Approximate values: calculated results with some random noise added.

The energy relative to the main interface site (in place of Si, in the first atomic layer of Si) for Pb substituting for Ge or Si at the Ge/Si(001) heterointerface (areal density 1.69 × 10¹⁴ cm⁻²), according to approximate HSE06, is about 0.05 eV.
In this work, the migration barrier (in all three dimensions) for migration of the Mg interstitial in GaN (gallium nitride) (#186, wurtzite, charge state +2) at the approximate HSE06 level is 2.04 eV.
The table lists the approximate r2SCAN binding energy (positive if they attract) (Hf_Y(+1) + v_O(0) → Hf_Y–v_O(+1)) for the Hf-vacancy pair (Hf_Y–v_O) in bixbyite yttrium oxide as about 0.07 eV.
In this work, the hole barrier from the first layer into the second for the Hg₀.₂₅Cd₀.₇₅S₀.₈₇₅Se₀.₁₂₅/HgCdS (Hg content 25%) heterojunction, coherently strained to (001)-oriented InP at the approximate HSE06 + spin-orbit coupling level is about 0.0 eV.
The entry for the Mg–vacancy pair moving on the Zr sublattice in ZrO₂ (zirconia) (#14, monoclinic, charge state -6) (remark: The guest and the vacancy have formal charges of one sign, so they may repel, and be kept together only by the definition) records the approximate r2SCAN upper bound on the migration barrier (within the (1 0 0) plane) as 2.4 eV.
We report the approximate HSE06 shift of the band offsets (In0.5Ga0.5As less InP) for Fe_Ga or Fe_In at the In₀.₅Ga₀.₅As/InP(001) interface (areal density 1.43 × 10¹⁴ cm⁻²) as about -0.03 eV.
